Surrogate-model predictions

| compound | functional | remark | result |
|---|---|---|---|
| TlErS2(0001)/YCuO2(10-10) | ML-estimated r²SCAN+rVV10 | - | separation work 0.31 J m⁻² |
| CuInO2(01-12)/ZnF2(110) | ML-estimated r²SCAN+rVV10 | - | separation work 0.72 J m⁻² |
| Sb(0001) in contact with SiC(10−10) (4H structure) | ML-estimated r²SCAN+rVV10 | this method failed its lab check | ideal work of separation (W_sep) 1.34 J m⁻² |
| Ir(100)/ZrNi3(0001) | ML-estimated r²SCAN+rVV10 | - | separation work 5.37 J m⁻² |
| Ti2N(210)/CoGe(001) | ML-estimated r²SCAN+rVV10 | - | separation work 4.32 J m⁻² |
| Pd(100)/CoGe(110) | ML-estimated r²SCAN+rVV10 | - | separation work 3.68 J m⁻² |
| PaAs(100)/Sr3Ti2O7(001) | ML-estimated r²SCAN+rVV10 | this method failed a lab check: work of separation | separation work 2.1 J m⁻² |
| TiO(20-1)/ZrSi2(021) | ML-estimated r²SCAN+rVV10 | - | separation work 2.08 J m⁻² |